Estimated by a model fitted to DFT

We ran ML-estimated r²SCAN+rVV10 on Fd-3m ZrMo2(111) on P63mc BeO(0001)B (remark: this method failed a lab check: work of separation) and found that its work of separation is 2.87 J/m². We ran ML-estimated r²SCAN+rVV10 on Cmc21 MoP2(010) on P42/mnm MoO2(001) and found that its work of separation is 1.45 J/m². When Pnma CoB(210) on P63/mmc Ru(10-10) is calculated with ML-estimated r²SCAN+rVV10, the work of separation is 4.66 J/m². When Immm Nb3B4(001) on I4/mmm Gd2BiO2(103) is calculated with ML-estimated r²SCAN+rVV10, the work of separation is 2.54 J/m². When a film of α-BiNbO4(010) on cubic GaP(110) is calculated with ML-estimated r²SCAN+rVV10, the work of separation is 0.43 J/m². We ran ML-estimated r²SCAN+rVV10 on Cmcm Nb2B3(111) on P21/m Nb2Se3(10-1) and found that its work of separation is 1.32 J/m². We ran ML-estimated r²SCAN+rVV10 on La(111)/TiSi(210) (remark: this method has passed no lab check, and failed one on pairs that react) and found that its work of separation is 2.33 J/m². When a film of body-centered tetragonal In(110) on rhombohedral PdCoO2(01-15) is calculated with ML-estimated r²SCAN+rVV10, the work of separation is 2.58 J/m². When a film of cubic SrHg(110) on cubic ScPt(110) is calculated with ML-estimated r²SCAN+rVV10, the work of separation is 1.61 J/m². We ran ML-estimated r²SCAN+rVV10 on Ni(111)/YSi(111) (remark: this method has passed no lab check, and failed one on pairs that react) and found that its work of separation is 3.37 J/m². When a film of hexagonal Ti3Se4(10-10) on hexagonal NiSb(0001) is calculated with ML-estimated r²SCAN+rVV10, the work of separation is 2.07 J/m². When Rh(111)/ZrSi2(001) is calculated with ML-estimated r²SCAN+rVV10 (remark: this method has passed no lab check, and failed one on pairs that react), the work of separation is 4.49 J/m². We ran ML-estimated r²SCAN+rVV10 on a film of α-Al(111) on CdSb-type ZnAs(010) (remark: this method failed a lab check: work of separation) and found that its work of separation is 1.21 J/m². We ran ML-estimated r²SCAN+rVV10 on a film of orthorhombic YSi(001) on CrB-type TaB(010) and found that its work of separation is 3.27 J/m². We ran ML-estimated r²SCAN+rVV10 on Ti(0001)/Si2N2O(110) (remark: this method failed its lab check) and found that its work of separation is 3.14 J/m². We ran ML-estimated r²SCAN+rVV10 on CuAu(101)/LaInO3(001) (remark: this method failed a lab check: a work of adhesion's change between two substrates) and found that its work of separation is 1.12 J/m². When Pm-3m ScAl3(111) on Fm-3m Co2FeAl(110) is calculated with ML-estimated r²SCAN+rVV10, the work of separation is 3.45 J/m². When a film of tetragonal NbP(001) on tetragonal AgYTe2(001) is calculated with ML-estimated r²SCAN+rVV10 (remark: this method failed a lab check: work of separation), the work of separation is 1.79 J/m². We ran ML-estimated r²SCAN+rVV10 on a film of tetragonal AlGaAs2(112) [zincblende (110)] on perovskite YScO3(001) and found that its work of separation is 1.77 J/m². We ran ML-estimated r²SCAN+rVV10 on a film of B2 YAg(110) on SiO2(110) (I-42d) (remark: this method failed a lab check: work of separation) and found that its work of separation is 2.45 J/m². When a film of orthorhombic NiGe(101) on hexagonal Tm(10-10) is calculated with ML-estimated r²SCAN+rVV10, the work of separation is 3.87 J/m². We ran ML-estimated r²SCAN+rVV10 on a film of hexagonal Ru(0001) on α-Ta(111) and found that its work of separation is 5.07 J/m². When a film of orthorhombic GeAsSe(001) on cubic RbBr(100) is calculated with ML-estimated r²SCAN+rVV10, the work of separation is 0.22 J/m². When a film of fcc Cu(100) on β-WP2(010) is calculated with ML-estimated r²SCAN+rVV10, the work of separation is 2.27 J/m². We ran ML-estimated r²SCAN+rVV10 on a film of orthorhombic YF3(010) on zircon-type HfSiO4(101) and found that its work of separation is 0.95 J/m². When a film of CsCl-type TbZn(100) on orthorhombic W2C(010) is calculated with ML-estimated r²SCAN+rVV10, the work of separation is 4.16 J/m². When Fm-3m Ir(110) on F-43m AlP(100) is calculated with ML-estimated r²SCAN+rVV10 (remark: this method failed a lab check: work of separation), the work of separation is 4.13 J/m². We ran ML-estimated r²SCAN+rVV10 on Pm-3m BaSnO3(110) on Fd-3m Ge(110) and found that its work of separation is 1.66 J/m². When R-3m PtCoO2(01-12) on Pm-3m YPt3(100) is calculated with ML-estimated r²SCAN+rVV10, the work of separation is 2.66 J/m². When a film of hexagonal CdS(10-10) on scheelite-type HfGeO4(112) is calculated with ML-estimated r²SCAN+rVV10, the work of separation is 0.57 J/m². When a film of hexagonal MoSe2(0001) on trigonal AgScSe2(0001) is calculated with ML-estimated r²SCAN+rVV10, the work of separation is 0.59 J/m². We ran ML-estimated r²SCAN+rVV10 on a film of orthorhombic Ba2ZnBi2(010) on cubic RbCl(100) and found that its work of separation is 0.3 J/m².